CoSi₂(110)/1L-WSi₂N₄ junction / ML-r2SCAN+rVV10 / unrelaxed interfacial cleavage energy 0.35 J/m^2
Cr(110)/1L-Bi₂Te₃ junction / ML-r2SCAN+rVV10 / unrelaxed interfacial cleavage energy 3.39 J/m^2
monolayer SnS on Tl(10-10) / ML-r2SCAN+rVV10 / unrelaxed interfacial cleavage energy 0.45 J/m^2
monolayer WSi2N4 on Td-MoTe2 / ML-r2SCAN+rVV10 / unrelaxed interfacial cleavage energy 0.27 J/m^2